# Surrogate-model predictions for possibly hypothetical materials

- monolayer InSe on TiSe2: ML-r2SCAN+rVV10 work of adhesion W_adh for rigid separation 0.24 J/m²
- monolayer Bi2Te3 on Pb(110): ML-r2SCAN+rVV10 work of adhesion W_adh for rigid separation 0.45 J/m²